{"formula": "CsLi5ZrS5", "sg": "P2/m", "xc": "ML-HSE06", "high-frequency dielectric constant ε_∞": 4.45}